Calculated results with some random noise added

At the approximate HSE06 level, Mg on In's site next to a vacancy of In in bixbyite In2O3 (remark: Mg_In–v_In(-4) may not be converged) shows a thermodynamic charge transition level (-3/-4) from the valence band of 2.52 eV.

At the approximate HSE06 level, a complex of C on the O site and Sr on the Hf site in HfZrO4 (Pc) (an ordered alloy) shows a CBM-referenced depth of ε(-3/-4) of 1.32 eV.

According to approximate HSE06, one Te atom in place of a host As atom and the Cu-on-Ga substitution side by side in zinc-blende GaAs (F-43m) has a 0/-1 thermodynamic level (from VBM) of 0.09 eV.

According to approximate r2SCAN, Sn substituting Zr and migrating via a Zr vacancy carrying total charge -4 in ZrO2 (P21/c) (monoclinic) has a migration barrier (along [0 0 1]) of 2.61 eV.